A fitted model's guesses (not first-principles results).

Calculations on Sr$_{2}$GeO$_{4}$ [I$\bar{4}$2d, #122] with ML-r2SCAN, quasi-harmonic to first order yield a r2SCAN-calculated average linear thermal expansivity at T = 300 K of 7.4 ppm/K.
Calculations on Pnma SrY$_{2}$O$_{4}$(001)/P6$_{3}$/mmc MoSe$_{2}$(0001) with ML-r2SCAN+rVV10 with HSE06 band edges yield a valence band offset of SrY$_{2}$O$_{4}$ with respect to MoSe$_{2}$ of -1.21 eV.
Calculations on Ni$_{2}$Ag$_{21}$Pt$_{3}$Rh$_{14}$ [Imma, #74] with ML-DFT-r2SCAN yield a shear modulus G of 52 GPa.
Calculations on Pt$_{4}$Ga$_{2}$Bi$_{3}$ [C2/m, #12] with ML-DFT-r2SCAN yield a predicted electronic band gap of 0.00 eV.
With ML-DD-RSH-CAM, we obtain for Na incorporated on the Ca sublattice in CaGe$_{2}$O$_{5}$ [P$\bar{1}$, #2] (remark: further charges may be stable) an E(+1/0) - E$_{VBM}$ of 0.99 eV.
Calculations on LiSbTeO6 [P-31c] with ML-DFT-r2SCAN yield an effective mass of a hole (m*$_{h}$) of 4.7 mₑ.
Calculations on the (100) face of Y$_{3}$Au$_{3}$Bi$_{4}$ [I$\bar{4}$3d, #220] with ML-DFT-r2SCAN yield a surface energy γ of 0.88 J/m^2.
Calculations on LaY(PO$_{4}$)$_{2}$ [P$\bar{3}$m1, #164] with ML-DFT-r2SCAN yield an effective mass of a hole (m*$_{h}$) of 2.71 mₑ.
With ML-HSE06+SOC, we obtain for Ge$_{0.09375}$Si$_{0.90625}$/In$_{0.125}$Al$_{0.125}$Ga$_{0.75}$As$_{0.8125}$P$_{0.1875}$ on Si$_{0.75}$Ge$_{0.25}$(001) (remark: this method failed a lab check) a valence band offset of Si$_{0.90625}$Ge$_{0.09375}$ with respect to In$_{0.125}$Al$_{0.125}$Ga$_{0.75}$As$_{0.8125}$P$_{0.1875}$ of -0.24 eV.
Calculations on amorphous Ta92Mo8 oxynitride with 59% N with ML-DFT-r2SCAN (remark: a learned potential made the glass) yield a dielectric constant κ (static) of 26.6.
Calculations on Sc$_{3}$SiO$_{2}$ [Immm, #71] with ML-r2SCAN+rVV10 yield a shear modulus G of 88 GPa.
With an ML model of the study of adsorption in HSE06+D4 (starting from r2SCAN+rVV10's structures), we obtain for the (001) face of LaRu$_{2}$Zn$_{2}$ [I4/mmm, #139] an oxygen adsorption energy E$_{ads}$ at the HSE06-D4 level of -1.05 eV.